N₃.₉₆Sb₀.₀₄H₄ (room temperature) — ML-estimated refraction index: 1.62